Calculated results with some random noise added

At the approximate HSE06 level, a nearest-neighbor pair of Ti replacing a Si atom and S on the C site in 4H-SiC in P63mc shows a transition level above valence band (+2/+1) of 1.94 eV. According to approximate HSE06, substitutional Nb on the Hf site and Si on the Hf sublattice on neighbouring sites in monoclinic HfO2 has a transition level above valence band (0/-1) of 4.24 eV. At the approximate HSE06 level, the nearest-neighbour configuration of a single F interstitial and Hf on the Si sublattice in alpha-quartz SiO2 in P3221 (remark: the host may rearrange around Hf_Si–F_i(0); Hf_Si–F_i can rearrange into a lower defect) shows a 0/-1 transition level relative to the CBM (downward) of 5.8 eV. At the approximate HSE06 level, a nearest-neighbor pair of Ti on the Hf site and Sc at a Hf site in HfZrO4 in Pc (an ordered alloy) shows a pair binding energy at total charge -3 of -0.29 eV.